To the reader: each result here is what a machine-learned model estimates the named functional would give, not a calculation or measurement. Some random noise has been added.

For interstitial B adjacent to one Mg atom in place of a host Si atom in SiGe, ordered as zinc blende (the real alloy is random) (remark: all defects neutral), the binding energy expected from ML-estimated HSE06 is about 1.74 eV.
Next is substitutional Mg on the Si site next to In on the Ge sublattice in SiGe, ordered as zinc blende (the real alloy is random) (remark: all defects neutral), where ML-estimated HSE06 puts the pairwise binding energy at 0.5 eV.
Result for interstitial Ti attached to a single CV defect in Si (remark: all defects neutral), ML-estimated HSE06 level, interstitial-to-cluster binding energy: 4.18 eV.
The neutral-interstitial binding energy for Ta at an interstitial site trapped by a vacant site bordered by one Sn in substitutional positions in germanium, according to ML-estimated HSE06, is 2.9 eV.
According to ML-estimated HSE06, the incremental interstitial binding energy for a complex of one vacancy and four Sn on adjoining lattice sites in silicon after capturing a single S interstitial (remark: all defects neutral) equals 3.17 eV.
As for germanium containing an interstitial F atom and one vanadium atom in an interstitial position as nearest neighbours, the complex binding energy (sum of the two neutral formation energies minus that of the neutral pair) with ML-estimated HSE06 comes out at 1.51 eV.
Property: defect binding energy (pair and separate parts all uncharged, positive means bound); system: a pair of adjacent defects in silicon comprising one Al atom in place of a host Si atom and the Cu_i defect; ML-estimated HSE06 value: 1.6 eV.
ML-estimated HSE06 predicts the pair binding energy for germanium containing a substitutional Pd atom and Mn on the Ge sublattice as nearest neighbours (remark: all defects neutral) to be 1.0 eV.
If ML-estimated HSE06 is used for silicon with substitutional In on the Si site sitting right next to Ti on the Si sublattice (remark: all defects neutral), the resulting binding energy is about 0.14 eV.
Based on ML-estimated HSE06, the total association energy (energy released when the vacancy and all dopants come together, all species neutral) for a single SnAs3V defect in germanium is estimated at 5.2 eV.
The ML-estimated HSE06 number for the total complex binding energy (summed formation energies of the neutral constituents minus that of the neutral cluster) of the vacancy-centred N2Be2V cluster in germanium is 4.2 eV.
Modelling the nearest-neighbour configuration of a single Ti interstitial and Zr occupying one Si site in Si (Fd-3m) with ML-estimated HSE06, one finds that the binding energy (separated minus paired, all defects neutral) is about 1.35 eV.
